Machine-learning estimates for materials that may not exist (not simulated directly):

With ML-DFT-r2SCAN, we obtain for Sr2MnO3 (Immm) a highest longitudinal phonon frequency at gamma of 558 cm-1.